Estimates, from a fitted model

# ML-estimated thermal conductivity [W/(m K)]
Ga5Sm3Se12 0.99
PdTa2O6 7.0
AlCa3Sb3 1.52
In2SiO5 6.0
CaK2S2 3.12
Sn2In2TeSe4 0.496
GeTeI 1.09
Ho3NbPdS9 1.40
Rh2FeS4 4.84
LaMn0.3Ga0.7O3 3.00
CdGeTe3 0.64
AgScSe2 1.08
Cd2Na3BaSb3 0.84
Ba0.999Ce0.001F2.001 6.7
PdNb2S6 13.0
Sn0.9Ge0.1ZrSe3 1.05